Machine-learning estimates, not calculations

crystal & symmetry & system & method & remark & result \\
\hline
monoclinic ZrO2 & - & P substituting for Zr paired with interstitial N & estimated HSE06 & shallow levels aren't counted & +6/+4 ionization level above the VBM 0.34 eV \\
o-HfO2 & Pca21 & carbon atom occupying a hafnium site paired with copper at a hafnium site & surrogate HSE06 & shallow levels aren't counted & energy of the -5/-7 transition above the valence band top 5.51 eV \\
HfZrO4 & Pc & Sb on Zr's site next to interstitial N, an ordered alloy & ML-predicted HSE06 & shallow levels aren't counted & +3/+2 level, VBM-referenced 1.75 eV \\